MgLa4Ga2 (Cmmm, no. 65) by ML-r2SCAN+rVV10 → mean sound speed 2.18 km/s
Cr15S19 (R-3c, no. 167) by ML-DFT (r2SCAN) → mean sound speed 3.46 km/s
TaAl2Zn (I4/mmm, no. 139) by ML-DFT (r2SCAN) → mean sound speed 3.77 km/s
K3Ce(SO4)2 (P2_1/m, no. 11) by ML-r2SCAN+U → mean sound speed 2.84 km/s
Mg2CoRuAg2 (R3m, no. 160) by ML-DFT (r2SCAN) → mean sound speed 2.63 km/s
ScRuGa (P4/nmm, no. 129) by ML-DFT (r2SCAN) → mean sound speed 3.13 km/s
Sc2LaPdCu2Al3 (Amm2, no. 38) by ML-DFT (r2SCAN) → mean sound speed 2.89 km/s
La2Ir5P2 (P4/mmm) by ML-DFT (r2SCAN) → mean sound speed 2.87 km/s
SrKAsO4 (Cmcm, no. 63) by ML-DFT (r2SCAN) → mean sound speed 3.09 km/s
Ca4LiP3 (C2/c, no. 15) by ML-DFT (r2SCAN) → mean sound speed 4.00 km/s
NbNiSe5 (Cmcm, no. 63) by ML-r2SCAN+rVV10 → mean sound speed 2.02 km/s
Ti2BaNiRh2Al2 (P-4m2) by ML-DFT (r2SCAN) → mean sound speed 2.75 km/s